Q: What does ML-HSE06 give for CuSnInAlTe4 (No. 82)?
A: The formation enthalpy is -0.33 eV per atom.

Q: What does ML-r2SCAN give for LuPO4 (P63/mcm)?
A: The formation enthalpy is -3.18 eV per atom.

Task: estimate the ML-r2SCAN+rVV10 result for ordered ZnTe0.8Se0.2 (No. 82).
Answer: formation enthalpy -0.59 eV per atom

Q: What does ML-r2SCAN give for Nb2PtZn (No. 47)?
A: The formation enthalpy is -0.42 eV per atom.

Q: What does ML-r2SCAN give for BiAl2Te4 (P4/nnc)?
A: The formation enthalpy is -0.49 eV per atom.

Q: What does ML-r2SCAN+U give for ZrW(PO4)3 (No. 161)?
A: The formation enthalpy is -2.67 eV per atom.

Task: estimate the ML-r2SCAN result for Y3GePo2 (No. 164).
Answer: formation enthalpy -1.29 eV per atom

Q: What does ML-r2SCAN give for La2Al3Ge4 (Cmce)?
A: The formation enthalpy is -0.51 eV per atom.

Q: What does ML-HSEsol give for Cd4Se3S (Pmn21)?
A: The formation enthalpy is -0.74 eV per atom.

Q: What does ML-r2SCAN give for CaHf(BO3)2 (No. 148)?
A: The formation enthalpy is -3.22 eV per atom.

Q: What does ML-PBEsol give for Co2CrTe6 (No. 121)?
A: The formation enthalpy is -0.14 eV per atom.

Task: estimate the ML-r2SCAN result for Rb5PuTe6 (No. 12).
Answer: formation enthalpy -1.11 eV per atom